Estimates for ideal, clean interfaces

{"compound": "P6₃/mmc ZrNi₃(10-10) on top of P6₃/mmc SrAgP(0001)", "method": "ML-predicted r2SCAN+rVV10", "remark": "this method failed a lab check: work of separation", "work of separation [J/m²]": 2.41}
{"compound": "P6₃/mmc Nb₂GaC(0001) on top of F-43m SiC(110)", "method": "ML-predicted r2SCAN+rVV10", "remark": "this method failed a lab check: work of separation", "work of separation [J/m²]": 4.32}
{"compound": "CuPd(110)/Ti-ended Ti₂SnC(0001) (211 MAX type) interface", "method": "ML-predicted r2SCAN+rVV10", "remark": "this method has passed no lab check, and failed one on pairs that react", "work of separation [J/m²]": 4.64}
{"compound": "P6₃/m Si₃N₄(11-20) on top of P4₂/mnm MgF₂(110)", "method": "ML-predicted r2SCAN+rVV10", "work of separation [J/m²]": 1.57}
{"compound": "Pb(111)/WSi-ended W₅Si₃(110) (W5Si3 type) interface", "method": "ML-predicted r2SCAN+rVV10", "remark": "this method has passed no lab check, and failed one on pairs that react", "work of separation [J/m²]": 2.12}
{"compound": "I4/mmm K₂HgO₂(001) on top of Pnma YCrO₃(001)", "method": "ML-predicted r2SCAN+rVV10", "work of separation [J/m²]": 0.48}
{"compound": "Im-3m Mo(111) on top of Fm-3m Yb(100)", "method": "ML-predicted r2SCAN+rVV10", "work of separation [J/m²]": 2.68}
{"compound": "Pm-3m AuZn(111) on Fm-3m Cu(110)", "method": "ML-predicted r2SCAN+rVV10", "work of separation [J/m²]": 2.87}
{"compound": "R-3m AgScO2(11-20) on P21/m V2O5(001)", "method": "ML-predicted r2SCAN+rVV10", "work of separation [J/m²]": 0.57}
{"compound": "P-6m2 WC(10-10) on top of I-42d CuBS₂(110)", "method": "ML-predicted r2SCAN+rVV10", "remark": "this method failed a lab check: work of separation", "work of separation [J/m²]": 1.44}
{"compound": "Fm-3m NaCl(110) on top of R-3 ZnPtF₆(01-12)", "method": "ML-predicted r2SCAN+rVV10", "work of separation [J/m²]": 0.59}
{"compound": "Fm-3m Cu(111) on top of Pm-3m ScRh₃(110)", "method": "ML-predicted r2SCAN+rVV10", "work of separation [J/m²]": 3.45}